Machine-learning estimates, not calculations

Si [Fd-3m, cubic], Be hopping between interstitial positions, diamond-cubic, net charge 0
functional: estimated r²SCAN
migration barrier: 0.73 eV

GaP [F-43m, cubic], Be hopping between interstitial positions, zinc-blende, doubly positive
functional: ML-r²SCAN
migration barrier: 0.79 eV

InP [F-43m, cubic], Se hopping between interstitial positions, zinc-blende, doubly positive
functional: ML-predicted r²SCAN
migration barrier: 1.28 eV

ZnO [P63mc, hexagonal], C hopping between interstitial positions, wurtzite, net charge 0
functional: ML-predicted r²SCAN
migration barrier: 1.51 eV

BN [F-43m], Nb migration by the interstitial mechanism, zinc-blende, charge +1
functional: ML-estimated r²SCAN
migration barrier: 2.04 eV

HfO2 [Pca21], vanadium migration by the interstitial mechanism, polar orthorhombic, charge +3
functional: ML-estimated r²SCAN
migration barrier: 2.45 eV

YOF [R-3m, rhombohedral], Sb hopping between interstitial positions, rhombohedral, singly positive
functional: estimated r²SCAN
migration barrier: 1.52 eV

GaAs [F-43m, cubic], Co hopping between interstitial positions, zinc-blende, triply positive
functional: estimated r²SCAN
migration barrier: 1 eV

ZnSe [F-43m], Be migration by the vacancy mechanism, zinc-blende, on Zn's site, paired with a vacancy of Zn, charge -2
functional: surrogate r²SCAN
migration barrier: 1.46 eV

CdTe [F-43m, cubic], C hopping between interstitial positions, zinc-blende, doubly negative
functional: ML-r²SCAN
migration barrier: 0.92 eV

C [Fd-3m, cubic], diffusion of C-site Pd via C vacancies, diamond-cubic, doubly positive
functional: ML-r²SCAN
migration barrier: 9.07 eV

BAs [F-43m], Ta migration by the interstitial mechanism, zinc-blende, charge 0
functional: ML-HSE
migration barrier: 2.66 eV